Surrogate-model predictions

Compound & Functional & Remark & Ideal work of separation [J/m²] \\
\hline
Ba$_3$Nb$_2$O$_8$(0001) (R$\bar{3}$m) on a CaO$_2$H$_2$(0001) (P$\bar{3}$m1) substrate & surrogate r2SCAN+rVV10 & - & 0.77 \\
CoSi$_2$(111) (Fm$\bar{3}$m) on a ScGe(111) (Cmcm) substrate & surrogate r2SCAN+rVV10 & - & 2.37 \\
InGaN$_2$(010) (Pmc2$_1$) [wurtzite (10-10)] on a SnO(001) (P4/nmm) substrate & surrogate r2SCAN+rVV10 & - & 0.98 \\
PtTe(0001) (R$\bar{3}$m) on a CdS(11$\bar{2}$0) (P6$_3$mc) substrate & surrogate r2SCAN+rVV10 & this method failed a lab check: work of separation & 0.31 \\
AlInAs$_2$(112) (P$\bar{4}$m2) [zincblende (110)] on a KBr(110) (Fm$\bar{3}$m) substrate & surrogate r2SCAN+rVV10 & - & 0.29 \\
CeO$_2$(111) (Fm$\bar{3}$m) on a CuScS$_2$(11$\bar{2}$0) (P3m1) substrate & surrogate r2SCAN+rVV10 & - & 1.07 \\
RuAl(110) (Pm$\bar{3}$m) on a Cr$_2$AlC(0001) (P6$_3$/mmc) substrate & surrogate r2SCAN+rVV10 & - & 5.54 \\
Pm-3m TmIn3(111) on P63/mmc K3P(10-10) & surrogate r2SCAN+rVV10 & this method failed a lab check: work of separation & 0.7 \\
Ta$_2$Si(211) (I4/mcm) on a V$_2$AlC(0001) (P6$_3$/mmc) substrate & surrogate r2SCAN+rVV10 & - & 5.19 \\
Mo$_5$Si$_3$(110) (I4/mcm) on a FePd(001) (P4/mmm) substrate & surrogate r2SCAN+rVV10 & - & 5.09 \\
ThRh$_3$(110) (Pm$\bar{3}$m) on a Bi$_2$In$_4$S$_9$(001) (P2$_1$/m) substrate & surrogate r2SCAN+rVV10 & this method failed a lab check: work of separation & 2.79 \\
YPt$_3$(111) (Pm$\bar{3}$m) on a TmTl(110) (Pm$\bar{3}$m) substrate & surrogate r2SCAN+rVV10 & - & 3.03 \\
I41/a BaWO4(001) on C2/m Gd3BiO3(100) & surrogate r2SCAN+rVV10 & - & 0.95 \\
Pm-3m YAg(110) on I4/mcm Nb5Ge3(211) & surrogate r2SCAN+rVV10 & - & 2.58 \\
HfS$_2$(0001) (P$\bar{3}$m1) on a SnO(001) (P4/nmm) substrate & surrogate r2SCAN+rVV10 & - & 0.25 \\
Ir$_3$Si(101) (I4/mcm) on a NdGaO$_3$(110) (Pnma) substrate & surrogate r2SCAN+rVV10 & this method failed a lab check: work of separation & 1.9 \\
Li$_2$S(110) (Fm$\bar{3}$m) on a NaCl(110) (Fm$\bar{3}$m) substrate & surrogate r2SCAN+rVV10 & - & 0.78 \\
CuAu(001) (P4/mmm) on a KSnAs(10$\bar{1}$0) (P6$_3$mc) substrate & surrogate r2SCAN+rVV10 & this method failed a lab check: work of separation & 1.58 \\
CuPd(110) bonded to Mo$_2$N(101) & surrogate r2SCAN+rVV10 & this method has passed no lab check, and failed one on pairs that react & 3.24 \\
YbSi$_2$(11$\bar{2}$0) (P6/mmm) on a WC(10$\bar{1}$0) (P$\bar{6}$m2) substrate & surrogate r2SCAN+rVV10 & - & 2.81 \\
ZnGeP$_2$(100) (I$\bar{4}$2d) on a HfSe$_3$(001) (P2$_1$/m) substrate & surrogate r2SCAN+rVV10 & - & 0.2 \\
Ta$_3$Al$_2$C(110) (P4$_1$32) on a NbAu$_2$(10$\bar{1}$0) (P6/mmm) substrate & surrogate r2SCAN+rVV10 & - & 4.73 \\
FePt(100) (P4/mmm) on a WN(0001) (P$\bar{6}$m2) substrate & surrogate r2SCAN+rVV10 & - & 5.13 \\
Pm-3n V3Sb(100) on Pnma NdBO3(101) & surrogate r2SCAN+rVV10 & this method failed a lab check: work of separation & 1.64 \\
Sc(0001) bonded to α-cristobalite-structured SiO$_2$(001) & surrogate r2SCAN+rVV10 & this method failed a lab check: a work of adhesion's change between two substrates & 3.24 \\
In$_6$S$_7$(101) (P2$_1$/m) on a NdOCl(001) (P4/nmm) substrate & surrogate r2SCAN+rVV10 & - & 0.33 \\
Li(111) (Im$\bar{3}$m) on an Al(100) (Fm$\bar{3}$m) substrate & surrogate r2SCAN+rVV10 & - & 1.76 \\
Fm-3m HgPo(100) on I41/amd WB(001) & surrogate r2SCAN+rVV10 & - & 1.66 \\
K(110) on BaSO4(100) (baryte structure) & surrogate r2SCAN+rVV10 & this method failed a lab check: a work of adhesion's change between two substrates & 0.79 \\
C2/m TaAs2(10-1) on R-3m NiCl2(0001) & surrogate r2SCAN+rVV10 & this method failed a lab check: work of separation & 0.24 \\
Ni(001) bonded to CdF$_2$(111) & surrogate r2SCAN+rVV10 & this method failed a lab check: a work of adhesion's change between two substrates & 1.05 \\
Ti$_6$O(0001) (P$\bar{3}$1c) on a MgS(100) (Fm$\bar{3}$m) substrate & surrogate r2SCAN+rVV10 & this method failed a lab check: work of separation & 1.89 \\